## monoclinic KF2O2 in C2, monoclinic
ML-HSE06 hybrid DFT results
ε_inf: 2.29

## monoclinic Ba2Mn2VO6 in C2/m, monoclinic
ML-HSE06, on the structure from r²SCAN results
ε_inf: 4.67

## hexagonal Cs8AlGa7 in P-6m2, hexagonal
ML-HSE06 hybrid DFT results
ε_inf: 7.51

## triclinic Sr2InSiSb3Te9 in P-1, triclinic
ML-r²SCAN and r²SCAN+rVV10 results
ε_inf: 14.8